Machine-learning estimates, not calculations

[ML-estimated HSE06] germanium, substitutional Cr on the Ge site and O occupying one Ge site on neighbouring sites: binding energy of the complex formed via Cr_Ge(0) + O_Ge(-1) → Cr_Ge–O_Ge(-1) = 1.08 eV